* non-crystalline Si–B–O–N (25.6 at.% Si, 9.9 at.% B, 61.2 at.% O and 3.2 at.% N): ML-r2SCAN+rVV10 (remark: a learned potential made the glass) density 2.13 g/cm³
* non-crystalline SiPC (atomic ratio Si:P:C = 3:23:74): ML-DFT-r2SCAN (remark: a learned potential made the glass) density 4.23 g/cm³
* non-crystalline GeSiSe (atomic ratio Ge:Si:Se = 51:11:38): ML-r2SCAN+rVV10 (remark: a learned potential made the glass) density 4.57 g/cm³
* amorphous Si95Hf5 oxide: ML-r2SCAN+rVV10 (remark: a learned potential made the glass) density 2.49 g/cm³